Surrogate-model predictions

| Formula | System | Functional | Binding energy (positive if they attract) (between neutral defects) [eV] |
|---|---|---|---|
| monoclinic HfO2 | Ta-W pair (Ta_Hf–W_Hf) | ML-estimated hybrid DFT (HSE06) | 0.11 |